Machine-learning estimates, not calculations

crystal  functional  remark  interfacial work of separation [J m-2]
Pm-3n Cr3Si(110) on P63/mmc Ti2InN(10-10)  ML-estimated r²SCAN+rVV10  -  3.5
C2/m Ti8Se3(001) on Pm-3m FeCo(110)  ML-estimated r²SCAN+rVV10  -  3.69
TaSe3(10-2) deposited on MgB2(10-10)  ML-estimated r²SCAN+rVV10  -  1.49
Mg(10-10) deposited on cubic ZnS(100)  ML-estimated r²SCAN+rVV10  this method failed a lab check: work of separation  1.14
Fm-3m PbF2(110) on Pm-3m UO3(110)  ML-estimated r²SCAN+rVV10  -  0.99
Nb5Te4(110) deposited on HfS2(0001)  ML-estimated r²SCAN+rVV10  this method failed a lab check: work of separation  0.31
SrPd5(10-10) deposited on Ni(100)  ML-estimated r²SCAN+rVV10  -  3.41
RuAs2(010) deposited on TlCl(110)  ML-estimated r²SCAN+rVV10  -  0.63
Pt(110) deposited on Ni3Sn4(20-1)  ML-estimated r²SCAN+rVV10  -  3.49
CuAu(101)/Li2O(111)  ML-estimated r²SCAN+rVV10  this method failed a lab check: a work of adhesion's change between two substrates  0.68
Cu(111)/VSi2(11−21)  ML-estimated r²SCAN+rVV10  this method has passed no lab check, and failed one on pairs that react  3.2
Sn(100) on NaTaO3(010) (orthorhombic perovskite structure)  ML-estimated r²SCAN+rVV10  this method failed a lab check: a work of adhesion's change between two substrates  0.48
ThRh3(111) deposited on Ac(111)  ML-estimated r²SCAN+rVV10  -  3.13
P63/mmc Tc(0001) on I4/mcm KInTe2(110)  ML-estimated r²SCAN+rVV10  this method failed a lab check: work of separation  1.86
ZrH2(101) deposited on Bi2SiO5(100)  ML-estimated r²SCAN+rVV10  this method failed a lab check: work of separation  2.5
Fm-3m Ni(110) on P63/mmc ScTe(10-13)  ML-estimated r²SCAN+rVV10  -  3.18
B6As(0001) deposited on AlGaN2(010) [wurtzite (10-10)]  ML-estimated r²SCAN+rVV10  -  3.69
Nb21S8(100) deposited on ZrN(100)  ML-estimated r²SCAN+rVV10  -  2.89
Nb(110) deposited on CdAs2O6(10-11)  ML-estimated r²SCAN+rVV10  this method failed a lab check: work of separation  3.8
Hf(0001) deposited on NbAu2(10-11)  ML-estimated r²SCAN+rVV10  -  4.27
Y3Ge5(010) deposited on Ta4N5(100)  ML-estimated r²SCAN+rVV10  -  2.06
YPo(100) deposited on YOF(0001)  ML-estimated r²SCAN+rVV10  this method failed a lab check: work of separation  0.45
Ni(100) deposited on Mg2Ge(111)  ML-estimated r²SCAN+rVV10  this method failed a lab check: work of separation  2.25
Fd-3m Ti2C(110) on P63/mmc NbSe2(0001)  ML-estimated r²SCAN+rVV10  -  2.68
SnSb2Te4(0001) deposited on KLaS2(0001)  ML-estimated r²SCAN+rVV10  -  0.29
Nb3Pt(110) deposited on TiRe(110)  ML-estimated r²SCAN+rVV10  -  5.19
HoAs(100) deposited on TaP(101)  ML-estimated r²SCAN+rVV10  -  1.77
TiSe2(0001) deposited on Mo2B(101)  ML-estimated r²SCAN+rVV10  -  1.89
LaInO3(100) deposited on Ca3WO6(010)  ML-estimated r²SCAN+rVV10  -  2.63
R3c BiAlO3(11-20) on R-3c LaAlO3(11-20)  ML-estimated r²SCAN+rVV10  -  3.66
Os(10-10) deposited on CaH2(001)  ML-estimated r²SCAN+rVV10  this method failed a lab check: work of separation  1.91
PdCoO2(01-15) deposited on PbO(100)  ML-estimated r²SCAN+rVV10  this method failed a lab check: work of separation  1.03